Machine-learning estimates, not calculations

According to ML-predicted HSE06, Zn occupying one Si site next to the Be_Si substitutional defect in 4H-SiC (remark: shallow levels aren't counted) has a -2/-3 ionization level above the VBM of 1.58 eV.